Rough figures, taken from calculations and perturbed at random

According to approximate HSE06 hybrid DFT, diffusion of aluminum-site zirconium via aluminum vacancies in AlAs (space group F-43m) (zinc-blende, doubly negative) has a migration barrier for 3D diffusion of 1.85 eV.